Tl2BaS2 (space group #166) by ML-r2SCAN+rVV10 => average electron effective mass 0.58 mₑ
La3Mg7Al4 (space group #108) by ML-DFT (r2SCAN) => bulk modulus B0 48.0 GPa
TaPt5P (space group #123) by ML-DFT (r2SCAN) (remark: without LO-TO splitting) => ω_max(Γ) 312 cm-1
Sb2AsF15 (space group #87) by ML-hybrid DFT (HSE06) => optical dielectric constant 1.99
KWTe4 (space group #88), one potassium and one tungsten atom with their lattice sites swapped, charge: 0 by ML-DFT (r2SCAN) => formation energy of a close antisite pair 3.38 eV
a-HfO2–NiSi interface by ML-DFT (r2SCAN) (remark: a learned potential made the glass; this method failed a lab check) => effective work function 4.03 eV
CaPd5 (space group #191), neutral calcium monovacancy, Ca-rich by ML-DFT (r2SCAN) => defect formation energy 4.93 eV
WAl2 (space group Cmcm) by ML-DFT (r2SCAN) => formation enthalpy -0.13 eV/atom